Output of a DFT surrogate for materials that may not exist.

Calculations on the (010) surface plane of SrBeGeS₄ in P2₁/c with ML-r2SCAN meta-GGA yield a valence band maximum below the vacuum level of 5.99 eV.